Output of a DFT surrogate for possibly hypothetical materials (not simulated directly):

When Se on H's site in C8H8N2 (space group P212121) is calculated with ML-DFT-HSE06 (remark: further charges may be stable), the E(0/-) - E_VBM is 3.0 eV.
We ran ML-DFT-HSE06 on Al on Ge's site in GeS2 (space group I41/acd) (remark: further charges may be stable) and found that its E(0/-) - E_VBM is 0.7 eV.
When Mg substituting for Ga (Mg_Ga) in GaYBa2Te5 (space group Cmc2_1) is calculated with ML-r2SCAN+rVV10 with HSE06 band edges (remark: further charges may be stable), the E(0/-) - E_VBM is 0.1 eV.
When interstitial Y in Li4Y9Ho3O21 (space group P21) is calculated with ML-DFT-HSE06 (remark: further charges may be stable; 4f levels left out), the E(0/-) - E_VBM is 5.1 eV.
When Li substituting for Cd (Li_Cd) in Fe2CdNa2SiSe4S4 (space group Cm) is calculated with ML-DFT-HSE06 (remark: further charges may be stable), the E(0/-) - E_VBM is 0.3 eV.
We ran ML-DD-RSH-CAM on F on O's site in BaSbO2Cl (space group Cmcm) (remark: further charges may be stable) and found that its E(0/-) - E_VBM is 3.9 eV.
When Ni substituting for Zn (Ni_Zn) in Zn3Se2S (space group Cc) is calculated with ML-r2SCAN with HSE06 band edges (remark: further charges may be stable), the E(0/-) - E_VBM is 2.0 eV.
We ran ML-DFT-HSE06 on Li on Ca's site in CaGe2O5 (space group Pbam) (remark: further charges may be stable) and found that its E(0/-) - E_VBM is 1.1 eV.
When Li substituting for Mg (Li_Mg) in InMg2PN4 (space group Pmn2_1) is calculated with ML-r2SCAN with HSE06 band edges (remark: further charges may be stable), the E(0/-) - E_VBM is 1.0 eV.
When a Ge-on-Al antisite defect (Ge_Al) in AlZnGeN3 (space group Cc) is calculated with ML-DD-RSH-CAM (remark: further charges may be stable), the E(0/-) - E_VBM is 4.7 eV.
When the H interstitial (H_i) in CuSrAs (space group P6_3/mmc) is calculated with ML-DFT-HSE06 (remark: further charges may be stable), the E(0/-) - E_VBM is 0.0 eV.
When N substituting for O (N_O) in tricadmium silicate (space group P4/nmm) is calculated with ML-DFT-HSE06 (remark: further charges may be stable), the E(0/-) - E_VBM is 1.4 eV.
When Al on Ge's site in Cu4Si3Ge3O16 (space group Imm2) is calculated with ML-r2SCAN+rVV10 with HSE06 band edges (remark: further charges may be stable), the E(0/-) - E_VBM is 1.5 eV.
When Ni substituting for Be (Ni_Be) in BeSiAsP (space group Cc) is calculated with ML-DFT-HSE06 (remark: further charges may be stable), the E(0/-) - E_VBM is 1.1 eV.
We ran ML-r2SCAN+rVV10 with HSE06 band edges on substitutional Ga (Ga_Se) in selenium (space group P3_121) (remark: further charges may be stable) and found that its E(0/-) - E_VBM is 0.7 eV.
We ran ML-DD-RSH-CAM on the S vacancy (V_S) in CuYCaTeS2 (space group Cmcm) (remark: further charges may be stable) and found that its E(0/-) - E_VBM is 1.8 eV.
When the H interstitial (H_i) in MgCu2SiSeS3 (space group Cm) is calculated with ML-r2SCAN with HSE06 band edges (remark: further charges may be stable), the E(0/-) - E_VBM is 1.3 eV.
We ran ML-r2SCAN+rVV10 with HSE06 band edges on Ir substituting for S (Ir_S) in NbAg3S4 (space group P-43m) (remark: further charges may be stable) and found that its E(0/-) - E_VBM is 1.4 eV.
We ran ML-r2SCAN with HSE06 band edges on an O interstitial (O_i) in Ga3O7P (space group R3m) (remark: further charges may be stable) and found that its E(0/-) - E_VBM is 3.1 eV.
When Mo substituting for Ga (Mo_Ga) in Ga2BaSi2O8 (space group C2/c) is calculated with ML-DFT-HSE06 (remark: further charges may be stable), the E(0/-) - E_VBM is 5.5 eV.
We ran ML-r2SCAN+rVV10 with HSE06 band edges on P substituting for Si (P_Si) in silicon diselenide (space group P2_1/c) (remark: further charges may be stable) and found that its E(0/-) - E_VBM is 1.9 eV.
We ran ML-r2SCAN with HSE06 band edges on Ti on Nb's site in Ca2LaNbO6 (space group Pc) (remark: further charges may be stable) and found that its E(0/-) - E_VBM is 1.1 eV.
When the Sb vacancy (V_Sb) in GeSb4Se7 (space group P-3m1) is calculated with ML-DFT-HSE06 (remark: further charges may be stable), the E(0/-) - E_VBM is 0.0 eV.
We ran ML-DFT-HSE06 on vanadium substituting for Hf in hafnium disulfide (space group P6_3/mmc) (remark: further charges may be stable) and found that its E(0/-) - E_VBM is 0.6 eV.